Surrogate-model predictions

surrogate HSE06 predicts that the As<sub>O</sub>-W<sub>Si</sub> associate in zircon (ZrSiO<sub>4</sub>) has a binding energy (positive if they attract) (As_O(+3) + W_Si(+2) → As_O–W_Si(+5)) of -1.21 eV. ML-HSE06 predicts that the Sn<sub>Si</sub>-Sn<sub>Si</sub> associate in low quartz (silicon dioxide) has a binding energy (positive if they attract) (Sn_Si(-1) + Sn_Si(-1) → Sn_Si–Sn_Si(-2)) of -0.32 eV. ML-estimated HSE06 gives Cl migration by the vacancy mechanism in In2O3 (Ia-3) (bixbyite, on O's site, paired with a vacancy of O, charge +1) a migration barrier of 2.81 eV. estimated HSE06 gives the W<sub>Hf</sub>-H<sub>i</sub> associate in ferroelectric orthorhombic hafnia a binding energy (positive if they attract) (W_Hf(-6) + H_i(-1) → W_Hf–H_i(-7)) of -0.16 eV. ML-estimated HSE06 predicts that the As<sub>Ga</sub>-Zn<sub>Ga</sub> associate in gallium(III) nitride has a binding energy (positive if they attract) (As_Ga(+2) + Zn_Ga(-1) → As_Ga–Zn_Ga(+1)) of 1.05 eV. ML-estimated HSE06 predicts that the Be<sub>Si</sub>-Ga<sub>Si</sub> associate in silicon (remark: shallow levels aren't counted) has a transition level above valence band (-1/-2) of 0.48 eV. surrogate HSE06 gives the Be<sub>Sc</sub>-C<sub>Sc</sub> associate in cubic scandia a binding energy (positive if they attract) (Be_Sc(+1) + C_Sc(+2) → Be_Sc–C_Sc(+3)) of 0.91 eV. ML-predicted HSE06 predicts that the Ga<sub>Si</sub>-Ge<sub>Si</sub> associate in β-silicon nitride (remark: shallow levels aren't counted) has a transition level above valence band (-1/-3) of 5.14 eV. ML-predicted HSE06 predicts that the S<sub>O</sub>-K<sub>i</sub> associate in hafnon (hafnium orthosilicate) has a binding energy (positive if they attract) (S_O(0) + K_i(-1) → S_O–K_i(-1)) of 0.75 eV. ML-estimated HSE06 gives the C<sub>Al</sub>-Cd<sub>Al</sub> associate in corundum (aluminum oxide) a binding energy (positive if they attract) (C_Al(+2) + Cd_Al(0) → C_Al–Cd_Al(+2)) of 0.96 eV. ML-predicted HSE06 gives S migration by the interstitial mechanism in ZnTe (F-43m) (zinc-blende, charge -2) a migration barrier of 1.23 eV. ML-HSE06 predicts that the Ca<sub>Ga</sub>-Vac<sub>O</sub> associate in monoclinic gallium(III) oxide has a binding energy (positive if they attract) (Ca_Ga(-1) + v_O(0) → Ca_Ga–v_O(-1)) of 0.31 eV. ML-predicted HSE06 predicts that the Fe<sub>Y</sub>-Vac<sub>Y</sub> associate in C-type yttria (remark: shallow levels aren't counted) has a transition level above valence band (+2/+1) of 0.63 eV. ML-estimated HSE06 gives the Hf<sub>Mg</sub>-H<sub>i</sub> associate in magnesia a binding energy (positive if they attract) (between neutral defects) of 3 eV. estimated r2SCAN gives B migration by the interstitial mechanism in Cu2O (Pn-3m) (cuprite, charge +3) a migration barrier of 0.9 eV. ML-HSE06 predicts that the Ti<sub>La</sub>-Zn<sub>La</sub> associate in A-type lanthana has a binding energy (positive if they attract) (Ti_La(0) + Zn_La(-1) → Ti_La–Zn_La(-1)) of 0.27 eV. ML-estimated HSE06 predicts that the Br<sub>F</sub>-N<sub>F</sub> associate in calcium fluoride (Fm-3m) has a binding energy (positive if they attract) (Br_F(+1) + N_F(+1) → Br_F–N_F(+2)) of 2.23 eV. estimated r2SCAN gives diffusion of interstitial P in wurtzite beryllia (q=-1) a migration barrier of 1.52 eV. surrogate HSE06 predicts that the Br<sub>N</sub>-Y<sub>Al</sub> associate in aluminum nitride has a binding energy (positive if they attract) (Fermi level at the conduction band's bottom) of 0.33 eV. ML-r2SCAN gives migration of the Si<sub>Ga</sub>–Vac<sub>Ga</sub> pair in gallium antimonide (q=-2) a migration barrier of 1.85 eV. ML-predicted HSE06 gives Na on Ga's site next to interstitial Ni in zinc-blende GaAs (F-43m) (remark: shallow levels aren't counted) a transition level above valence band (-1/-2) of 0.78 eV. ML-predicted r2SCAN gives diffusion of interstitial N in 4H-silicon carbide (q=+3) a migration barrier of 1.67 eV. ML-HSE06 predicts that the Be<sub>Zr</sub>-Cl<sub>O</sub> associate in baddeleyite (zirconium dioxide) has a binding energy (positive if they attract) (between neutral defects) of 5.44 eV. estimated HSE06 gives the Be<sub>C</sub>-Cd<sub>C</sub> associate in diamond (carbon) a binding energy (positive if they attract) (Be_C(0) + Cd_C(+1) → Be_C–Cd_C(+1)) of 6.33 eV. ML-estimated HSE06 predicts that the Li<sub>B</sub>-Mn<sub>i</sub> associate in c-boron nitride has a binding energy (positive if they attract) (between neutral defects) of 7.77 eV. ML-estimated HSE06 predicts that the Ca<sub>Zn</sub>-Cu<sub>Zn</sub> associate in zinc(II) selenide (remark: shallow levels aren't counted) has a transition level below conduction band (+1/0) of 2.34 eV. estimated HSE06 predicts that Be on Ti's site next to Zr on Ti's site in rutile TiO2 (P42/mnm) has a binding energy (positive if they attract) (Be_Ti(+1) + Zr_Ti(0) → Be_Ti–Zr_Ti(+1)) of 0.15 eV. ML-predicted HSE06 gives the Ge<sub>Zn</sub>-I<sub>S</sub> associate in zinc blende ZnS (F-43m) a binding energy (positive if they attract) (Ge_Zn(+2) + I_S(+1) → Ge_Zn–I_S(+3)) of -1.05 eV. ML-HSE06 gives the B<sub>Si</sub>-La<sub>Ge</sub> associate in zinc blende Si<sub>0.5</sub>Ge<sub>0.5</sub> (F-43m) (ordered arrangement of the alloy atoms) a binding energy (positive if they attract) (B_Si(-1) + La_Ge(0) → B_Si–La_Ge(-1)) of 0.61 eV. ML-predicted HSE06 gives Lu on Al's site next to interstitial Fe in zinc-blende AlAs (F-43m) a binding energy (positive if they attract) (Lu_Al(0) + Fe_i(+1) → Lu_Al–Fe_i(+1)) of 0.21 eV. estimated HSE06 predicts that Sc on Sn's site next to Sr on Sn's site in rutile SnO2 (P42/mnm) has a binding energy (positive if they attract) (Sc_Sn(-1) + Sr_Sn(-2) → Sc_Sn–Sr_Sn(-3)) of -0.76 eV. surrogate HSE06 gives the Fe<sub>Hf</sub>-Li<sub>Hf</sub> associate in ordered Hf<sub>0.5</sub>Zr<sub>0.5</sub>O<sub>2</sub> (Pc) (ordered arrangement of the alloy atoms) (remark: shallow levels aren't counted) a transition level above valence band (+1/0) of 0.75 eV.